- SiAs₄S₈ [F4̄3m], interstitial Si: ML-r2SCAN+rVV10 with HSE06 band edges (remark: further charges may be stable) trap level Et − Ev (+1/0) 1.29 eV
- LaAgSe2 [P212121], Sr on Ag's site: ML-r2SCAN with HSE06 band edges (remark: further charges may be stable) trap level Et − Ev (+1/0) 2.02 eV
- TiGeO₄ [Cmmm], Br substitutional on O: ML-r2SCAN with HSE06 band edges (remark: further charges may be stable) trap level Et − Ev (+1/0) 2.83 eV
- Ba3GeO4 [P-4], interstitial O: ML-r2SCAN with HSE06 band edges (remark: further charges may be stable) trap level Et − Ev (+1/0) 0.17 eV